Surrogate-model predictions

surrogate HSE06 gives Be_{Hf}-Si_{O} in monoclinic hafnia an E_b for neutral pair from neutral constituents (positive means attraction) of 6.73 eV.
ML-estimated HSE06 predicts that Br_{N}-C_{Si} in beta-silicon nitride (P63/m, No. 176) has an E_b for Fermi energy at the conduction band edge (positive means attraction) of 2.16 eV.
estimated HSE06 predicts that Fe on In's site next to Ti on In's site in zinc-blende InP (F-43m) has an E_b for (Fe_{In}–Ti_{In})[-] formed from Fe_{In}[-] + Ti_{In}[0] (positive means attraction) of 0.06 eV.
ML-estimated HSE06 predicts that In on Al's site next to interstitial Cu in zinc-blende AlAs (F-43m) has an E_b for (In_{Al}–Cu_{i})[-] formed from In_{Al}[0] + Cu_{i}[-] (positive means attraction) of 0.13 eV.
surrogate HSE06 predicts that Nb_{In}-V_{Zn} in IGZO (InGaZnO4) (P2/m, No. 10) (alloy in an ordered configuration) has an E_b for (Nb_{In}–V_{Zn})[+] formed from Nb_{In}[2+] + V_{Zn}[-] (positive means attraction) of 1.08 eV.
ML-estimated HSE06 predicts that Cu_{i}-F_{i} in quartz (silicon dioxide) (P3221, No. 154) has an E_b for neutral pair from neutral constituents (positive means attraction) of 5.87 eV.
ML-predicted HSE06 gives B on Ca's site next to interstitial N in CaF2 (Fm-3m) an E_b for (B_{Ca}–N_{i})[2-] formed from B_{Ca}[-] + N_{i}[-] (positive means attraction) of 1.35 eV.
surrogate HSE06 predicts that Ge_{Hf}-Zr_{Si} in zircon-type hafnium orthosilicate has an E_b for (Ge_{Hf}–Zr_{Si})[0] formed from Ge_{Hf}[0] + Zr_{Si}[0] (positive means attraction) of 0.59 eV.
ML-estimated HSE06 predicts that interstitial Cl next to interstitial Cr in diamond cubic Si (Fd-3m) has an E_b for (Cl_{i}–Cr_{i})[+] formed from Cl_{i}[0] + Cr_{i}[+] (positive means attraction) of 0.93 eV.
ML-estimated HSE06 gives Al on Ge's site next to Sn on Ge's site in zinc-blende SiGe (F-43m) (an ordered alloy) an E_b for Fermi energy at the valence band edge (positive means attraction) of 0 eV.
ML-estimated HSE06 gives Al on Ga's site next to Sn on Ga's site in zinc-blende GaAs (F-43m) an E_b for Fermi energy at mid-gap (positive means attraction) of -0.01 eV.
ML-HSE06 gives B_{Zr}-Na_{Si} in zircon (ZrSiO4) an E_b for (B_{Zr}–Na_{Si})[-] formed from B_{Zr}[-] + Na_{Si}[0] (positive means attraction) of 2.17 eV.